Estimates from a network trained on simulations (not simulated directly):

With ML-r2SCAN, we obtain for Ca3Gd4UO12 (space group R3c, #161) an ε(0) of 16.9. Calculations on Ac3Sm2Sc4Tl9Se18 (space group Pban, #50) with ML-r2SCAN yield an ε(0) of 27.2. Calculations on K3Ca3Al2C4N15 (space group Pnna) with ML-r2SCAN yield an ε(0) of 9.5. Calculations on Li2CdI4 (space group P21/m, #11) with ML-r2SCAN and r2SCAN+rVV10 yield an ε(0) of 8.3.